formula, symmetry, system, theory, site-exchange energy for two neighboring atoms [eV]
NbPb₃, #221, "Pb_Nb + Nb_Pb antisite pair, charge: 0", ML-r²SCAN, 1.91
La₂MgTeSe₃, #160, "La_Te + Te_La antisite pair, charge: 0", ML-r²SCAN+rVV10, 5.32
K4Ti9O20, C2, "K–Ti antisite pair, charge: 0", ML-r²SCAN+U, 2.99
Y₂Cr₃Si₅, #72, "Si_Cr + Cr_Si antisite pair, charge: 0", ML-r²SCAN, 1.74
MoIr₆Pd₂, #31, "Mo_Pd + Pd_Mo antisite pair, charge: 0", ML-r²SCAN, 0.30
BaCaGa4O8, Imm2, "Ba and Ca on each other's sites, charge: 0", ML-r²SCAN, 1.19
Ta25In2Ge3B10, Pmn21, "Ge and Ta on each other's sites, charge: 0", ML-r²SCAN, 2.59
ZrGa3Co4IrRu3, P-6m2, "Ir and Ru on each other's sites, charge: 0", ML-r²SCAN, -0.39
RbLa₂Ti₂TaO₁₀, #2, "Ta_Rb + Rb_Ta antisite pair, charge: 0", ML-r²SCAN, 4.18
Pt₂Sb₃, #164, "Sb_Pt + Pt_Sb antisite pair, charge: 0", ML-r²SCAN, 2.21
CsCl-type RhZr, -, "Zr_Rh + Rh_Zr antisite pair, charge: 0", ML-r²SCAN, 2.06
FeIr₃, #221, "Fe_Ir + Ir_Fe antisite pair, charge: 0", ML-r²SCAN, 0.15
InCo₃, #62, "Co_In + In_Co antisite pair, charge: 0", ML-r²SCAN, 0.72
IrGa₃, #136, "Ga_Ir + Ir_Ga antisite pair, charge: 0", ML-r²SCAN, 2.15
VLu₇, #225, "Lu–V antisite pair, charge: 0", ML-r²SCAN, 0.70
HoCu3S4, I-42m, "Ho and Cu on each other's sites, charge: 0", ML-r²SCAN, 1.38
BaCuTe2O7, Ama2, "Te and Cu on each other's sites, charge: 0", ML-r²SCAN, 2.91
Ag₂CdSiTe₄, #31, "Cd_Ag + Ag_Cd antisite pair, charge: 0", ML-r²SCAN, 0.15
In₄AsP₃, #121, "In_As + As_In antisite pair, charge: 0", ML-r²SCAN, 2.62
Sc₅Zn₃In₅Pd₃, #15, "Sc_Zn + Zn_Sc antisite pair, charge: 0", ML-r²SCAN, 1.28
Ba6Hf15Ni2Sn6, Cmcm, "Hf and Sn on each other's sites, charge: 0", ML-r²SCAN, 1.58
Mg₉Zr₁₄ScTiAg₁₅, #5, "Ti_Zr + Zr_Ti antisite pair, charge: 0", ML-r²SCAN, -0.21
Sr₂Sb₂O₇, #36, "Sr_Sb + Sb_Sr antisite pair, charge: 0", ML-r²SCAN, 4.51
GdOSe, #139, "O_Se + Se_O antisite pair, charge: 0", ML-r²SCAN, 3.73